Within ML-r2SCAN meta-GGA, Pt2GeSi [Pmc21] is found to have a shear modulus of 70 GPa. Al₆V₃Pd₃Ru₂O₂₄ [P1] was studied in ML-HSE06 hybrid DFT, where its predicted band gap equals 1.28 eV. Within ML-r2SCAN+rVV10, R-3m LiPb(11-20) on F-43m GaN(110) (remark: this method failed a lab check) is found to have a work of separation of 1.37 J/m². the BeSnAs₂ (110) surface [I4̄2d] was studied in an ML model of the study of adsorption in HSE06 (starting from r2SCAN+rVV10's structures), where its adsorption energy of O by HSE06 equals 0.15 eV.